Machine-learning estimates for real and hypothetical materials (not first-principles results):

Formula, Symmetry, Theory, Resistivity at 300 K [μΩ cm]
ThCo, P63/mmc, ML-PBEsol, 21.0
Y3ZrCu4, P4/mmm, ML-r2SCAN, 34.9
Al2GeBOs6, P-62m, ML-PBEsol, 60
ordered Hf0.25Ti0.75N, Cmmm, ML-PBEsol+SOC, 17.6
Ti4BeCO4, I4/mmm, ML-r2SCAN, 38.2
Te16PdRu3, Immm, ML-r2SCAN, 114
SnTa3N6, P63/mcm, ML-PBEsol+SOC, 103
Sr7Zn3Ni, R-3m, ML-r2SCAN, 63
CaPrZn4Rh2, P321, ML-r2SCAN, 40.8
tantalum trisulfide (TaS3), Cmcm, ML-PBEsol+SOC, 52
Nb7B8Pt4Rh2, P4/mmm, ML-r2SCAN, 58
scandium digermanide (ScGe2), Cmmm, ML-PBEsol, 21.8
Tc2Os3C, P-3m1, ML-r2SCAN, 11.7
TaFe3, Immm, ML-r2SCAN, 22.4
Ti8CRu7, Fm-3m, ML-r2SCAN, 10.4
Hf2In2C, P63/mmc, ML-PBEsol, 15.1
PdRh2AuB, P4mm, ML-r2SCAN, 11.5
Pr2Pt3Si5, Ibam, ML-r2SCAN, 35.8
Au2TaIn, Fm-3m, ML-PBEsol+SOC, 36.8
SrPd4Sb12, Im-3, ML-r2SCAN, 66
LaBe13, Fm-3c, ML-r2SCAN, 14.7
ScRhSb, P-6m2, ML-r2SCAN, 30.8
Tm3Re, Pnma, ML-r2SCAN, 119
Ta4WRu3, I4/mmm, ML-r2SCAN, 32.8